Machine-learning estimates, not calculations

zinc-blende ZnS in F-43m, Ca on Zn's site next to Na on Zn's site / ML-predicted DFT-HSE06 / binding energy of the complex for neutral pair from neutral constituents (energy cost of separating the pair) 0.12 eV
wurtzite gallium nitride, W_Ga–S_N center / estimated DFT-HSE06 / binding energy of the complex for S_N^{+} + W_Ga^{0} + e⁻ ⇌ (S_N–W_Ga)^{0} (energy cost of separating the pair) 0.49 eV
monoclinic hafnia in P21/c, Zr_Hf–B_Hf center / ML-predicted DFT-HSE06 / binding energy of the complex for B_Hf^{3-} + Zr_Hf^{0} ⇌ (B_Hf–Zr_Hf)^{3-} (energy cost of separating the pair) 0.13 eV
beta-gallium(III) oxide in C2/m, Ni_i–Sn_Ga center / ML-predicted DFT-HSE06 / binding energy of the complex for Sn_Ga^{+} + Ni_i^{+} ⇌ (Sn_Ga–Ni_i)^{2+} (energy cost of separating the pair) -0.54 eV
zinc blende gallium arsenide, Sn_Ga–In_Ga center / estimated DFT-HSE06 / binding energy of the complex for neutral pair from neutral constituents (energy cost of separating the pair) -0.02 eV
α-Al2O3 in R-3c, F on O's site next to Fe on Al's site / surrogate DFT-HSE06 / binding energy of the complex for F_O^{+} + Fe_Al^{2-} ⇌ (F_O–Fe_Al)^{-} (energy cost of separating the pair) 1.58 eV
diamond cubic silicon in Fd-3m, Mn_i–Cd_Si center / ML-DFT-HSE06 / binding energy of the complex for Cd_Si^{0} + Mn_i^{+} ⇌ (Cd_Si–Mn_i)^{+} (energy cost of separating the pair) 1.68 eV
monoclinic ZrO2 in P21/c, Cl on O's site next to Nb on Zr's site / ML-estimated DFT-HSE06 / binding energy of the complex for Cl_O^{0} + Nb_Zr^{-} ⇌ (Cl_O–Nb_Zr)^{-} (energy cost of separating the pair) 0.57 eV
InGaZnO4 in P2/m, B on Zn's site next to interstitial N, an ordered alloy / estimated DFT-HSE06 / binding energy of the complex for n-type limit, E_F = E_c (energy cost of separating the pair) 1.59 eV
4H-silicon carbide, Sc_Si–Bi_C center / ML-predicted DFT-HSE06 / binding energy of the complex for n-type limit, E_F = E_c (energy cost of separating the pair) 0.04 eV
zinc blende cadmium telluride in F-43m, Ni_i–Sb_Cd center / ML-DFT-HSE06 / binding energy of the complex for Sb_Cd^{+} + Ni_i^{2+} ⇌ (Sb_Cd–Ni_i)^{3+} (energy cost of separating the pair) -0.57 eV
rutile tin dioxide in P42/mnm, Cu_i–V_O center / surrogate DFT-HSE06 / binding energy of the complex for V_O^{2+} + Cu_i^{+} ⇌ (V_O–Cu_i)^{3+} (energy cost of separating the pair) -0.29 eV
low quartz (silica), K_i–F_O center / estimated DFT-HSE06 / binding energy of the complex for n-type limit, E_F = E_c (energy cost of separating the pair) 0 eV
anatase TiO2 in I41/amd, K on Ti's site next to Re on Ti's site / estimated DFT-HSE06 / binding energy of the complex for K_Ti^{0} + Re_Ti^{3+} ⇌ (K_Ti–Re_Ti)^{3+} (energy cost of separating the pair) 0.15 eV
CuAu-I ordered InGaAs2, V_Ga–Y_In center, modeled as an ordered alloy / surrogate DFT-HSE06 / binding energy of the complex for Y_In^{0} + V_Ga^{2-} ⇌ (Y_In–V_Ga)^{2-} (energy cost of separating the pair) 0.17 eV
cubic zinc telluride, Li_i–H_i center / ML-DFT-HSE06 / binding energy of the complex for neutral pair from neutral constituents (energy cost of separating the pair) 2.89 eV
zinc blende indium phosphide, Sr_In–Ga_P center / ML-estimated DFT-HSE06 / binding energy of the complex for Ga_P^{-} + Sr_In^{-} ⇌ (Ga_P–Sr_In)^{2-} (energy cost of separating the pair) -0.23 eV
BN in F-43m, Si on B's site next to Sr on B's site / estimated DFT-HSE06 / binding energy of the complex for neutral pair from neutral constituents (energy cost of separating the pair) 4.9 eV
HZO (HfZrO4) in Pc, Ta_Hf–Mn_Zr center, modeled as an ordered alloy / ML-predicted DFT-HSE06 / binding energy of the complex for Mn_Zr^{3-} + Ta_Hf^{0} ⇌ (Mn_Zr–Ta_Hf)^{3-} (energy cost of separating the pair) 0.36 eV
diamond (carbon), Li_i–La_C center / estimated DFT-HSE06 / binding energy of the complex for La_C^{0} + Li_i^{+} ⇌ (La_C–Li_i)^{+} (energy cost of separating the pair) 2.32 eV
cubic indium(III) oxide, Ti_In–Si_In center / ML-estimated DFT-HSE06 / binding energy of the complex for Si_In^{+} + Ti_In^{+} ⇌ (Si_In–Ti_In)^{2+} (energy cost of separating the pair) -0.03 eV
wurtzite AlN in P63mc, Be on Al's site next to interstitial Cr / ML-estimated DFT-HSE06 / binding energy of the complex for Be_Al^{-} + Cr_i^{2+} ⇌ (Be_Al–Cr_i)^{+} (energy cost of separating the pair) 2.19 eV
bixbyite scandia, Mg_Sc–Ag_Sc center / ML-DFT-HSE06 / binding energy of the complex for neutral pair from neutral constituents (energy cost of separating the pair) 0.76 eV
hexagonal lanthana in P-3m1, Hf_La–C_La center / ML-predicted DFT-HSE06 / binding energy of the complex for C_La^{+} + Hf_La^{+} ⇌ (C_La–Hf_La)^{2+} (energy cost of separating the pair) 0.64 eV
zinc-blende SiGe in F-43m, Ca on Ge's site next to F on Si's site, an ordered alloy / ML-DFT-HSE06 / binding energy of the complex for Ca_Ge^{2-} + F_Si^{+} ⇌ (Ca_Ge–F_Si)^{-} (energy cost of separating the pair) 2.56 eV
rutile GeO2 in P42/mnm, C on O's site next to interstitial Cu / ML-DFT-HSE06 / binding energy of the complex for p-type limit, E_F = E_v (energy cost of separating the pair) -3.12 eV
zinc-blende GaP in F-43m, C on Ga's site next to I on P's site / ML-predicted DFT-HSE06 / binding energy of the complex for C_Ga^{0} + I_P^{2+} ⇌ (C_Ga–I_P)^{2+} (energy cost of separating the pair) 0.88 eV